ML-r²SCAN+U gives orthorhombic strontium nickel tin oxide Sr6NiSnO16 [Pccm] an energy of formation of -1.92 eV per atom.
ML-r²SCAN gives the (11-20) surface of rhombohedral Al4Ga10AgPd3Au2 [R3m] a work function of 4.54 eV.
ML-r²SCAN gives a CrSi3/amorphous SiO2 gate stack (remark: a learned potential made the glass; this method failed a lab check) an effective work function of 4.32 eV.
ML-HSE06 gives trigonal lanthanum nickel oxide LaNiO [P3m1] a predicted band gap of 0.00 eV.
ML-r²SCAN predicts that Au3Ru on amorphous Al2O3 (remark: a learned potential made the glass) has a unrelaxed work of separation of 0.58 J/m².
ML-r²SCAN+rVV10 with HSE06 band edges predicts that cubic AgCl(100) grown on hexagonal MoTe2(0001) has a valence offset (film less substrate) of -0.55 eV.
ML-r²SCAN with HSE06 band edges predicts that the HfZn2/Si(100) interface, with segregated In (remark: this method failed a lab check) has an electron barrier of 0.35 eV.
ML-r²SCAN gives amorphous Si72K28 oxide (remark: a learned potential made the glass) a static dielectric constant of 5.38.